Formula  Theory  Remark  Electron barrier [eV]
cubic TiN(100)/cubic LiCl(100)  ML-r2SCAN+rVV10 with HSE06 band edges  this method failed a lab check  2.90